Estimates, from a fitted model

ML-estimated modulus of elasticity [GPa]:
Hf3Si2Sn = 204
Dy0.3Nd0.7 = 45.1
Eu4Ho6Zr6O27 = 206